## Zn2AlO2N (space group P21/c)
ML-r²SCANh results
high-frequency relative permittivity: 3.75

## BaZn2GaP (space group I4mm, no. 107), (100)-oriented surface
ML-RPBE results
H adsorption energy (RPBE): -0.11 eV

## Ga4GeAs2Te (space group I-42m, no. 121), antisite germanium on the arsenic sublattice
ML-HSE results
remark: further charges may be stable
acceptor level (0/−) above Ev: 0.00 eV

## Sr2ScPaO6 (space group C2/m, no. 12)
ML-r²SCAN results
valence-band hole effective mass: 1.76 m_0

## YCoBi6 (space group P4/mmm)
ML-r²SCAN results
modulus of rigidity (G): 12.4 GPa

## Hf5Zr3Ti (space group P-62m, no. 189)
ML-r²SCAN+rVV10 results
bulk modulus: 107 GPa

## BiRh(BO3)2 (space group R32)
ML-r²SCAN, quasi-harmonic to first order results
average linear CTE at 300 K (r2SCAN): 4.3 ×10⁻⁶ K⁻¹

## NaU2Tl2AgSe6 (space group P6_3/mmc, no. 194)
ML-HSE results
estimated VBM–CBM gap: 1.37 eV

## In9NiSn3Rh2 (space group R3, no. 146), (11-20)-oriented surface
ML-r²SCAN results
work function Φ: 4.16 eV

## a-Al-Si-Y-O (cation ratio Al:Si:Y = 58:33:9)
ML-r²SCAN results
remark: a learned potential made the glass
formation energy E_f: -3.11 eV atom⁻¹

## R-3m LaCuO2(01-12) on Ima2 Sr2In2O5(100)
ML-r²SCAN+rVV10 with HSE06 band edges results
valence band offset of LaCuO2 with respect to Sr2In2O5: -0.40 eV

## BaCuTeF (space group P4/nmm, no. 129), antisite copper on the barium sublattice, under the most favorable growth conditions for the defect
ML-r²SCAN+rVV10 with HSE06 band edges results
remark: further charges may be stable
defect formation energy with EF halfway between the VBM and CBM: 0.66 eV

## Li2VSbO6 (space group P-1)
ML-r²SCAN results
estimated VBM–CBM gap: 3.19 eV

## Ti4MnRh3 (space group P4/mmm), (001) surface
ML-r²SCAN results
work function Φ: 3.92 eV

## LaYO2(O2) (space group C2/m, no. 12), (10-1)-oriented surface
ML-r²SCAN results
ionization potential: 5.31 eV

## amorphous titanium-selenium (8 at.% Ti and 92 at.% Se)
ML-r²SCAN+rVV10 results
remark: a learned potential made the glass
mass per unit volume: 4.20 g/cm^3